| formula | space group | method | remark | result |
|---|---|---|---|---|
| trigonal InMgO | P3m1 | ML-r2SCAN meta-GGA | - | predicted band gap 0.00 eV |
| amorphous Ti₆As₆Te₈₈ | - | ML-r2SCAN with HSE06's shift | a learned potential made the glass; this method failed a lab check | predicted Tauc band gap 0.57 eV |
| (101̄1) trigonal K₂OS surface | P3̄m1 | ML-r2SCAN+rVV10 | - | specific surface energy 0.32 J/m^2 |
| (103) tetragonal LaY₂In₉ surface | P4/mmm | an ML model of the study of adsorption in HSE06 (starting from r2SCAN's structures) | - | CO adsorption energy (HSE06) -0.87 eV |